C6H8P10O10 (P-1)
functional: ML-r²SCAN+rVV10
CBM effective mass: 3 mₑ

Pb1 S4 Tm2 (Pnma)
functional: ML-r²SCAN+rVV10
remark: 4f levels left out
predicted band-gap energy: 2.5 eV

As2 O6 Sn1 (C2/m)
functional: ML-r²SCAN+U
remark: without LO-TO splitting
highest-frequency Γ mode without LO–TO splitting: 754 1/cm

Hg1 Sr1 Te2 (Pmn2_1), (0 1 0)-oriented surface
functional: ML-r²SCAN+rVV10
E_vac − E_VBM: 5.4 eV